| crystal | symmetry | method | result |
|---|---|---|---|
| NaS | P212121 | ML-r2SCAN | effective mass of holes 2.52 m₀ |
| Rb2Tl3I5 | Pmn21 | ML-r²SCAN+rVV10 | effective mass of holes 1.19 m₀ |
| GaSO3Cl2F | P-1 | ML-r²SCAN+rVV10 | effective mass of holes 9.1 m₀ |
| C16H14ZnO8 | C2/c | ML-r²SCAN+rVV10 | effective mass of holes 7.8 m₀ |
| Cs3La3CeS8 | R-3m | ML-r2SCAN | effective mass of holes 1.97 m₀ |
| ZnCdIn2Ga2Te8 | P-421m | ML-r2SCAN | effective mass of holes 0.66 m₀ |
| SrTi5O11 | P21/c | ML-r2SCAN | effective mass of holes 5.6 m₀ |
| Rb2CdTeBr6 | I4/mmm | ML-r²SCAN+rVV10 | effective mass of holes 0.63 m₀ |
| KRb2AuO2 | C2 | ML-r2SCAN | effective mass of holes 8.2 m₀ |
| Bi2Ga4O9 | P-1 | ML-r²SCAN+rVV10, averaged at 300 K | mean hole effective mass mh* 4.0 m₀ |
| InNbF6 | P1 | ML-r2SCAN | effective mass of holes 2.24 m₀ |
| RbNaPtBr6 | P-31c | ML-r²SCAN+rVV10 | effective mass of holes 9.2 m₀ |
| ScBi3IrO9 | P312 | ML-r2SCAN | effective mass of holes 1.98 m₀ |
| NiIn2GeO6 | Fmmm | ML-r²SCAN+U | effective mass of holes 3.4 m₀ |
| PrLuO3 | Pnma | ML-r²SCAN+rVV10 | effective mass of holes 1.86 m₀ |
| C12H15N3O7S | P21 | ML-r²SCAN+rVV10 | effective mass of holes 10.7 m₀ |
| Mg3Ni3SeSO12 | P-1 | ML-r2SCAN | effective mass of holes 10.5 m₀ |
| YMn3(VO3)4 | P63/m | ML-r²SCAN+U | effective mass of holes 7.4 m₀ |
| Ba3V6O17(O2) | P1 | ML-r2SCAN | effective mass of holes 14.4 m₀ |
| Bi6Ti3TeO18 | P1 | ML-r2SCAN | effective mass of holes 4.9 m₀ |
| Na2MgZnF6 | P4/mmm | ML-r2SCAN | effective mass of holes 1.66 m₀ |
| Rb2MnCdInSe6 | P6422 | ML-r²SCAN+rVV10 | effective mass of holes 1.99 m₀ |
| Sc4SiGeB4C8 | P63mc | ML-r²SCAN, averaged at 300 K, over all directions | mean hole effective mass mh* 0.69 m₀ |
| La3Sc9Se3N10 | Pm | ML-r2SCAN | effective mass of holes 0.77 m₀ |
| Sr2PbUS6 | R3 | ML-r²SCAN+rVV10 | effective mass of holes 1.68 m₀ |
| BiInO3 | R-3 | ML-r2SCAN | effective mass of holes 2.41 m₀ |
| Ag2SiTe2S | Cmc21 | ML-r²SCAN+rVV10, without spin-orbit coupling, averaged at 300 K, over all directions | mean hole effective mass mh* 0.78 m₀ |
| Sr6P2NCl3 | C2/m | ML-r²SCAN+rVV10 | effective mass of holes 7.1 m₀ |
| BeZnSn2As4 | I-4 | ML-r2SCAN | effective mass of holes 0.33 m₀ |
| TiMo(PO4)3 | R3c | ML-r²SCAN+U | effective mass of holes 8.1 m₀ |
| CdMo(SO4)2 | R-3 | ML-r²SCAN+U | effective mass of holes 6.5 m₀ |
| Cd3CaCl8 | R-3m | ML-r²SCAN+U+rVV10 | effective mass of holes 2.63 m₀ |